Machine-learning estimates, not calculations

HfO2 (010) (Pbca) covered by cubic VN (100) / ML-r2SCAN+rVV10 (remark: this method failed a lab check: work of separation) / work of separation: 1.35 J/m²
bcc Cs (100) covered by hexagonal NbSe2 (0001) / ML-r2SCAN+rVV10 / work of separation: 1.22 J/m²
hexagonal Pd2Si (11-21) covered by tetragonal NbPd3 (112) / ML-r2SCAN+rVV10 / work of separation: 3.61 J/m²
tetragonal MnIr (101) covered by hexagonal WN (10-10) / ML-r2SCAN+rVV10 / work of separation: 3.02 J/m²
tetragonal Hf2Si (001) covered by tetragonal WB (001) / ML-r2SCAN+rVV10 / work of separation: 4.73 J/m²
C2/c ZrMo2O8(20-1) on P-3m1 CaI2(0001) / ML-r2SCAN+rVV10 / work of separation: 0.27 J/m²
Pm-3m Cu3Au(110) on P63/mmc WB2(0001) / ML-r2SCAN+rVV10 / work of separation: 4.04 J/m²
scheelite-type CaZnF4 (001) covered by rhombohedral BaTiF6 (10-10) / ML-r2SCAN+rVV10 / work of separation: 0.71 J/m²
trigonal Ti3O (0001) covered by AuCu3-type TmIn3 (100) / ML-r2SCAN+rVV10 / work of separation: 3.18 J/m²
tetragonal TaO2 (101) covered by orthorhombic V3B4 (001) / ML-r2SCAN+rVV10 / work of separation: 3.85 J/m²
rock-salt InTe (111) covered by cubic MgPd (110) / ML-r2SCAN+rVV10 / work of separation: 1.42 J/m²
bcc Cs (110) covered by tetragonal Hf3Te2 (001) / ML-r2SCAN+rVV10 / work of separation: 0.56 J/m²
fcc Al (111) covered by bcc V (111) / ML-r2SCAN+rVV10 / work of separation: 3.88 J/m²
CaCu5-type YCo5 (0001) covered by hcp Lu (0001) / ML-r2SCAN+rVV10 / work of separation: 4.28 J/m²
Al2O3 (100) (β-gallia type)–Pt3Sn (111) interface / ML-r2SCAN+rVV10 (remark: this method failed a lab check: a work of adhesion's change between two substrates) / work of separation: 0.6 J/m²
orthorhombic In4Te3 (010) covered by hexagonal WC (10-10) / ML-r2SCAN+rVV10 (remark: this method failed a lab check: work of separation) / work of separation: 0.82 J/m²
orthorhombic TiGe2 (010) covered by hexagonal Tc (0001) / ML-r2SCAN+rVV10 / work of separation: 3.49 J/m²
SiO2 (100) (P41212) covered by cubic CoAl (110) / ML-r2SCAN+rVV10 (remark: this method failed a lab check: work of separation) / work of separation: 2.53 J/m²
tetragonal Ir3Si (110) covered by orthorhombic Y3Ge4 (001) / ML-r2SCAN+rVV10 / work of separation: 4.2 J/m²
rutile IrO2 (110) covered by orthorhombic SrSn (111) / ML-r2SCAN+rVV10 / work of separation: 2.64 J/m²
trigonal Er2O2Se (0001) covered by layered antiperovskite Na4OI2 (001) / ML-r2SCAN+rVV10 / work of separation: 0.26 J/m²
cubic SrTiO3 (100) covered by cubic HoTl (110) / ML-r2SCAN+rVV10 (remark: this method failed a lab check: work of separation) / work of separation: 2.37 J/m²
Fd-3m Bi2Sn2O7(110) on F-43m CdS(110) / ML-r2SCAN+rVV10 / work of separation: 0.46 J/m²
rhombohedral RbLaS2 (10-11) covered by fcc Al (110) / ML-r2SCAN+rVV10 (remark: this method failed a lab check: work of separation) / work of separation: 0.49 J/m²